| formula | space group | method | static dielectric constant ε$_0$ |
|---|---|---|---|
| C12H14O7 | P21 | ML-r2SCANh | 3.8 |
| Li3NbTe3Se | R3m | ML-r2SCAN and r2SCAN+rVV10 | 5.7 |
| C$_{13}$H$_{17}$NO$_4$ | P$\bar{1}$ | ML-HSE06 | 3.9 |
| cesium manganese bromide (CsMnBr$_3$) | Pmc2$_1$ | ML-r2SCAN+U+rVV10 and HSE06 | 7 |
| Zr$_3$PaF$_{15}$ | R$\bar{3}$c | ML-r²SCAN | 10 |
| InAlTeO6 | P-31c | ML-r2SCAN+U and HSE06 | 10 |
| Ta$_3$LaO$_6$ | P6$_3$/mcm | ML-HSE06 | 13 |
| BeZnSe2 | P3m1 | ML-r²SCAN | 9 |
| K6Cu2NiAs6 | Pc | ML-r2SCAN and r2SCAN+rVV10 | 11 |
| AgZr2(VO4)3 | R-3c | ML-r²SCAN | 17 |
| CuTiO$_5$Te | P$\bar{1}$ | ML-r2SCAN and r2SCAN+rVV10 | 19 |
| ZnCd$_4$S$_5$ | I$\bar{4}$ | ML-r2SCAN and r2SCAN+rVV10 | 9 |
| Al$_2$Sr$_3$SeO$_9$ | P$\bar{3}$m1 | ML-r²SCAN | 17 |
| GaAlFr$_2$S$_4$ | I$\bar{4}$ | ML-r2SCANh | 8 |
| AlCa$_2$F$_7$ | Pnma | ML-r²SCAN | 6.3 |
| Ga$_2$BaSe$_4$ | Cccm | ML-r2SCAN and r2SCAN+rVV10 | 9 |
| scandium(III) sulfide (Sc$_2$S$_3$) | Pnma | ML-r2SCAN and r2SCAN+rVV10 | 22 |
| K$_2$S$_2$O$_5$ | P2$_1$/m | ML-r²SCAN | 5.7 |
| MgNiVO$_9$P$_2$ | Pnma | ML-r2SCAN+U and HSE06 | 8 |
| FrRbNaBiI6 | C2 | ML-r2SCAN+rVV10 and HSE06 | 8 |
| Ba2Si2Te | I-42d | ML-r2SCANh | 15 |
| lanthanum metaborate (LaB$_3$O$_6$) | P6$_3$ | ML-r2SCAN and HSE06 | 9 |
| Nb$_2$La$_{24}$O$_{41}$ | P$\bar{1}$ | ML-r²SCAN | 24 |
| C$_{10}$H$_{12}$La$_2$O$_{14}$ | P$\bar{1}$ | ML-r2SCAN and r2SCAN+rVV10 | 5.6 |